{"compound": "film of hexagonal CdS(10-10) on RbDyO₂(0001)", "method": "ML-r²SCAN+rVV10", "remark": "this method failed a lab check", "work of separation [J/m²]": 0.29}
{"compound": "film of Ti₃Al(0001) on Po(100)", "method": "ML-r²SCAN+rVV10", "remark": "this method failed a lab check", "work of separation [J/m²]": 2.56}
{"compound": "Fm-3m RbF(100) on P-3m1 BaMg2Bi2(0001)", "method": "ML-r²SCAN+rVV10", "remark": "this method failed a lab check", "work of separation [J/m²]": 0.62}
{"compound": "film of KNdS₂(10-14) on WB(112)", "method": "ML-r²SCAN+rVV10", "remark": "this method failed a lab check", "work of separation [J/m²]": 1.17}
{"compound": "film of AlP(111)A on Cu₂CdSiS₄(010)", "method": "ML-r²SCAN+rVV10", "remark": "this method failed a lab check", "work of separation [J/m²]": 0.99}
{"compound": "film of Ni₃Se₂(10-11) on SrNiF₆(11-20)", "method": "ML-r²SCAN+rVV10", "remark": "this method failed a lab check", "work of separation [J/m²]": 0.98}
{"compound": "film of BaSi₂O₅(100) on LiI(110), lattice match 3", "method": "ML-r²SCAN+rVV10", "remark": "this method failed a lab check", "work of separation [J/m²]": 0.50}
{"compound": "film of GeS(100) on Ru(0001), lattice match 2", "method": "ML-r²SCAN+rVV10", "remark": "this method failed a lab check", "work of separation [J/m²]": 2.18}
{"compound": "R-3m RbLuSe2(10-14) on P63/mmc Cr2AlC(10-10), fit 3", "method": "ML-r²SCAN+rVV10", "remark": "this method failed a lab check", "work of separation [J/m²]": 0.73}
{"compound": "film of Y₂C₃(100) on Ca₂SiO₄(110), lattice match 2", "method": "ML-r²SCAN+rVV10", "remark": "this method failed a lab check", "work of separation [J/m²]": 1.28}
{"compound": "P-3m1 ZrS2(0001) on P42/mnm SnO2(110)", "method": "ML-r²SCAN+rVV10", "remark": "this method failed a lab check", "work of separation [J/m²]": 0.34}
{"compound": "film of Pt₂Si(112) on VRh₃(111)", "method": "ML-r²SCAN+rVV10", "remark": "this method failed a lab check", "work of separation [J/m²]": 4.15}
{"compound": "I4/mcm Zr2Ni(110) on Cmc21 Si2N2O(110)", "method": "ML-r²SCAN+rVV10", "remark": "this method failed a lab check", "work of separation [J/m²]": 3.08}
{"compound": "film of Ag₃Sn(100) on NbSe₂(0001)", "method": "ML-r²SCAN+rVV10", "remark": "this method failed a lab check", "work of separation [J/m²]": 0.85}
{"compound": "film of BiOBr(001) on Si₂N₂O(100), lattice match 3", "method": "ML-r²SCAN+rVV10", "remark": "this method failed a lab check", "work of separation [J/m²]": 0.63}
{"compound": "film of InAs(110) on KMgH₃(100)", "method": "ML-r²SCAN+rVV10", "remark": "this method failed a lab check", "work of separation [J/m²]": 0.58}